Task: estimate the ML model of the study of adsorption in HSE06+D4 (starting from r2SCAN's structures) result for Ti5ScSb2(001) (No. 115).
Answer: energy change on hydrogen adsorption using the HSE06 hybrid functional with Grimme's D4 dispersion -1.26 eV

Q: What does ML-BEEF-vdW, on RPBE's structures give for RuWSi2(10-10) (No. 194)?
A: The energy of adsorption Ead of oxygen at the BEEF-vdW level is -0.98 eV.

Task: estimate the ML-RPBE result for RuPuB2(210) (No. 62).
Answer: hydrogen adsorption energy calculated with the RPBE functional -0.80 eV

Task: estimate the ML-r2SCAN result for the (141) surface of RbTa3O8 (Ibam).
Answer: S adsorption energy (r2SCAN) 0.61 eV

Task: estimate the ML-RPBE result for CaScGaSiNi2(110) (No. 31).
Answer: nitrogen adsorption energy calculated with the RPBE functional -0.96 eV

Q: What does an ML model of the study of adsorption in HSE06+D4 (starting from r2SCAN's structures) give for Ti6Sc3N8(10-10) (No. 162)?
A: The ΔE_ads(HCOO) at the HSE06-D4 level is -3.88 eV.

Q: What does ML-RPBE give for Hf2SiN3(10-12) (No. 164)?
A: The hydrogen adsorption energy calculated with the RPBE functional is -0.53 eV.

Task: estimate the ML model of the study of adsorption in HSE06 (starting from r2SCAN's structures) result for Ta2Si(112) (No. 140).
Answer: HSE06 adsorption energy of O -2.61 eV

Q: What does an ML model of the study of adsorption in HSE06 (starting from r2SCAN+rVV10's structures) give for C4H22Cl3NdO10(010) (No. 2)?
A: The CO adsorption energy (HSE06) is -0.04 eV.

Task: estimate the ML-RPBE result for Ba21OTe6S8F12(2-1-14) (No. 162).
Answer: energy of adsorption of H2O (GGA-RPBE) -0.58 eV

Task: estimate the ML model of the study of adsorption in HSE06+D4 (starting from r2SCAN's structures) result for Cu2NiTi(151) (No. 65).
Answer: ΔE_ads(HCOO) at the HSE06-D4 level -3.15 eV

Q: What does ML-r2SCAN give for Sn5AlNi3(11-2) (No. 15)?
A: The F adsorption energy (r2SCAN) is -1.33 eV.